# Output of a DFT surrogate

CrF12Sb2 (P-1, triclinic) by ML-r²SCAN+U -> predicted bandgap energy 1.26 eV
cubic ZrB12(100)/tetragonal AgYTe2(001) by ML-r²SCAN+rVV10 with HSE06 band edges (remark: this method failed a lab check) -> n-type SBH 0.57 eV
N2NiORa3 (P4/mmm, tetragonal) by ML-DFT (r2SCAN) -> me* 1.06 m_e
gallium telluride (Ga23Te28) (Cm, monoclinic) by ML-r²SCAN+rVV10 -> G-modulus 16.1 GPa
Mg2LaCu2Ge2 (R-3m) by ML-r²SCAN+rVV10 -> formation energy from the elements -0.45 eV/atom
sodium lithium tungsten oxide (Na3LiWO5) (P312, trigonal), point defect Ti_W by ML-r²SCAN with HSE06 band edges (remark: further charges may be stable) -> (0/−) acceptor level above the valence band 1.65 eV
Al-Si-B-O-N glass (cation ratio Al:Si:B = 61:22:17, N/(N+O) = 0.12) by ML-DFT (r2SCAN) (remark: a learned potential made the glass) -> static relative permittivity εr 6.95
Hf-Mn-In-Ir compound HfMnInIr (F-43m, cubic) by ML-DFT (r2SCAN) -> incompressibility 147 GPa